Surrogate-model predictions

| formula | space group | case | method | complex binding energy with E_F at the valence band's top [eV] |
|---|---|---|---|---|
| 4H-SiC | P63mc | single Sc atom replacing Si and O substituting for C on neighbouring sites | ML-estimated HSE06 | 1.94 |